Machine-learning estimates (not calculations)

With ML-DFT (PBEsol), we obtain for SnZn2Co2Ge in R3m a shear modulus of 46.1 GPa.

Calculations on BaLaMgTaO6 in P-1 with ML-r2SCAN meta-GGA yield a shear modulus of 80 GPa.